Surrogate-model predictions

{"compound": "Hf(0001) on MgTiO3(0001) (ilmenite structure)", "method": "surrogate r2SCAN+rVV10", "remark": "this method failed a lab check: a work of adhesion's change between two substrates", "ideal work of separation [J m⁻²]": 2.24}
{"compound": "film of tetragonal BaS3 (101) on cubic Si (111)", "method": "surrogate r2SCAN+rVV10", "ideal work of separation [J m⁻²]": 1.53}
{"compound": "film of cubic TiW (110) [bcc (110)] on hexagonal ZrNi3 (0001)", "method": "surrogate r2SCAN+rVV10", "ideal work of separation [J m⁻²]": 4.56}
{"compound": "film of cubic RuAl (110) on cubic NdSe (100)", "method": "surrogate r2SCAN+rVV10", "ideal work of separation [J m⁻²]": 2.37}
{"compound": "film of cubic FeSi (110) on tetragonal Cu2CdSiTe4 (103)", "method": "surrogate r2SCAN+rVV10", "ideal work of separation [J m⁻²]": 1.39}
{"compound": "P6222 NbGe2(10-10) on P6/mmm YB2(11-20)", "method": "surrogate r2SCAN+rVV10", "ideal work of separation [J m⁻²]": 3.15}
{"compound": "film of bcc W (111) on fluorite CaF2 (110)", "method": "surrogate r2SCAN+rVV10", "remark": "this method failed a lab check: work of separation", "ideal work of separation [J m⁻²]": 1.19}
{"compound": "Pnnm InS(010) on Fm-3m CaF2(111)", "method": "surrogate r2SCAN+rVV10", "ideal work of separation [J m⁻²]": 0.38}
{"compound": "film of tetragonal Ga2AsP (001) [zincblende (100)] on cubic Ge (100)", "method": "surrogate r2SCAN+rVV10", "ideal work of separation [J m⁻²]": 1.14}
{"compound": "film of body-centered tetragonal In (101) on orthorhombic FeAl6 (100)", "method": "surrogate r2SCAN+rVV10", "ideal work of separation [J m⁻²]": 1.29}
{"compound": "film of tetragonal TiAlN2 (001) [rock salt (100)] on orthorhombic Rh2O3 (100)", "method": "surrogate r2SCAN+rVV10", "remark": "this method failed a lab check: work of separation", "ideal work of separation [J m⁻²]": 3.42}
{"compound": "Al (001) bonded to WSi2 (101)", "method": "surrogate r2SCAN+rVV10", "remark": "this method has passed no lab check, and failed one on pairs that react", "ideal work of separation [J m⁻²]": 2.66}
{"compound": "film of ε-Cu15Si4 (110) on C15 YPt2 (110)", "method": "surrogate r2SCAN+rVV10", "ideal work of separation [J m⁻²]": 3.25}
{"compound": "film of antifluorite Na2O (111) on cubic ZnS (111)A", "method": "surrogate r2SCAN+rVV10", "ideal work of separation [J m⁻²]": 1.08}
{"compound": "film of tetragonal ScPO4 (100) on orthorhombic SiSe2 (100)", "method": "surrogate r2SCAN+rVV10", "ideal work of separation [J m⁻²]": 0.17}
{"compound": "film of C15 NdPt2 (110) on rhombohedral B13C2 (01-12)", "method": "surrogate r2SCAN+rVV10", "ideal work of separation [J m⁻²]": 3.57}